# ML estimates (not first-principles results)

When the Hf6CO2(2-1-14) surface (P-31m) is calculated with ML-r²SCAN, the WF is 3.6 eV. When the Ca5La5Te8Au2(001) surface (C2/m) is calculated with ML-r2SCAN+rVV10, the surface energy per unit area is 0.7 J m-2. When Ru on Ca's site in CaGe2O5 (P-1) (in the growth that favours it most) is calculated with ML-r2SCAN with HSE06 band edges (remark: further charges may be stable), the defect formation energy E^f for a mid-gap Fermi level is 1.5 eV. We ran ML-r2SCAN+rVV10 with HSE06 band edges on P6_3/mmc MoTe2(0001) with a Fm-3m KF(100) overlayer, fit 2 and found that its valence band offset (KF relative to MoTe2) is -3.0 eV.